Surrogate-model predictions

Pm3̄m MgAu(110) on top of Fm3̄m ScSb(100) by ML-estimated r2SCAN+rVV10 -> work of separation 1.2 J/m²